Estimates for ideal, clean interfaces

* P-6m2 WC (10-10)/P42/nmc HfO2 (001) interface: surrogate r2SCAN+rVV10 (remark: this method failed a lab check: work of separation) work of separation 1.1 J m⁻²
* Fm-3m ZrO2(111) on P3221 CaIr2P2(0001): surrogate r2SCAN+rVV10 work of separation 1.1 J m⁻²
* P63/mmc TaS2 (0001)/Imm2 Cu2SnTe3 (101) interface: surrogate r2SCAN+rVV10 work of separation 0.7 J m⁻²
* P4/mmm CuAu (001)/Pm-3m BaSnO3 (100) interface: surrogate r2SCAN+rVV10 (remark: this method failed a lab check: work of separation) work of separation 2.3 J m⁻²
* Cmcm VB (010)/Fm-3m TiN (100) interface: surrogate r2SCAN+rVV10 work of separation 5.9 J m⁻²
* P6/mmm ZrB2(10-11) on P-3m1 Ti2O(01-11): surrogate r2SCAN+rVV10 work of separation 3.3 J m⁻²
* Fd-3m LaPt2 (110)/P63/mmc Ta4AlC3 (0001) interface: surrogate r2SCAN+rVV10 work of separation 3.9 J m⁻²
* P4/mbm Nb3Si2 (100)/P63/mmc Tb (10-11) interface: surrogate r2SCAN+rVV10 work of separation 3.5 J m⁻²
* F-43m VFeSb (100)/P4/nmm SnO (001) interface: surrogate r2SCAN+rVV10 work of separation 1.1 J m⁻²
* Re (0001) on top of Ti5Si3 (10−10): surrogate r2SCAN+rVV10 (remark: this method has passed no lab check, and failed one on pairs that react) work of separation 5 J m⁻²
* I4/mmm TiAl3(112) on Pm-3m TiRe(110): surrogate r2SCAN+rVV10 work of separation 4.8 J m⁻²
* Ag (001) on top of N-terminated Ta2N (11−21): surrogate r2SCAN+rVV10 (remark: this method has passed no lab check, and failed one on pairs that react) work of separation 1.5 J m⁻²